formula	space group	system	method	remark	result
Rb2SeCl4	#139	-	ML-DFT-r2SCAN	-	elastic shear modulus 6.5 GPa
Sr0.5Ca0.5Zr0.5Ti0.5O3/Ba0.5Pb0.5TiO3 on SrTiO3(001)	-	-	an ML model of a dielectric-dependent hybrid with spin–orbit coupling	this method failed a lab check	valence band step from the second layer to the first layer -1.33 eV
glassy Sc2O3-B2O3-HfO2 (molar ratio 40.8:25.8:33.3)	-	-	ML-DFT-r2SCAN	a learned potential made the glass	low-frequency dielectric constant 14.5
Fe3PaPO	#11	-	ML-DFT-r2SCAN	-	estimated band gap 0.00 eV
Al2CdSiTe3As6	#3	T/K = 300	ML-DFT-r2SCAN	-	κ_lat without phonon-isotope scattering 4.0 W m⁻¹ K⁻¹
Rb3NbF6	#129	-	ML-r²SCAN+U	-	K0 30.8 GPa
NaTaO3	R-3c	(0001) surface	ML-DFT-r2SCAN	-	ionization energy 5.60 eV
Zr8O2N3	#12	-	ML-DFT-r2SCAN	-	plasma energy 2.57 eV